Surrogate-model predictions

I-42d ZnSnAs2(110) on Pnma SrZrO3(001) / ML-estimated r²SCAN+rVV10 / work per unit area to separate the interface into two free surfaces 1.14 J/m2
R-3 TiNb3O6(10-11) on I4/mcm TlInSe2(110) / ML-estimated r²SCAN+rVV10 / work per unit area to separate the interface into two free surfaces 0.99 J/m2
Cc Ga2Se3(010) on C2/c CaGa4O7(110) / ML-estimated r²SCAN+rVV10 / work per unit area to separate the interface into two free surfaces 1.18 J/m2
MgAg (100) on a RhSi (100) substrate / ML-estimated r²SCAN+rVV10 / work per unit area to separate the interface into two free surfaces 2.52 J/m2